Estimates, from a fitted model

ML-estimated work function Φ [electronvolts]:
Li15Ni4, 2.96
NaHfAsSe4, 4.85
GdAl3C3, 3.37
osmium disilicide, 5.10
CsRu2As2, 1.89
Cd2Rh, 4.31
LaSe3, 4.77
Cs2AgBi0.58Sb0.42Br6, 5.00
TlZnSeS, 5.10
La0.17Sr0.83B6, 2.76
LiCSP (space group R3m, No. 160), 4.55
K2TeCu2S4 (space group P42/mcm, No. 132), 4.23
Ti0.0498Sn0.9468O, 5.07